Task: estimate the ML-DFT (r2SCAN) result for non-crystalline Si$_{0.81}$Hf$_{0.19}$O$_{1.106}$N$_{0.596}$ (remark: a learned potential made the glass).
Answer: ε$_s$ 7.6

Task: estimate the ML-DFT (r2SCAN) result for Na$_5$TlF$_8$ (sodium thallium fluoride) (Immm, orthorhombic).
Answer: estimated E$_{gap}$ 4.09 eV

Task: estimate the ML model of the study of a defect (r²SCAN, against HSE06's band edges) result for a F dopant on a Se site (F$_{Se}$) in Li$_3$PaSe$_4$ (lithium protactinium selenide) (P2/c, monoclinic) (remark: further charges may be stable).
Answer: defect formation energy for a midgap Fermi level, minimized over the allowed atomic chemical potentials 0.51 eV

Q: What does ML-r²SCAN+rVV10 give for N$_{10}$H$_{17}$ (P$\bar{1}$, triclinic)?
A: The shear modulus G is 8.7 GPa.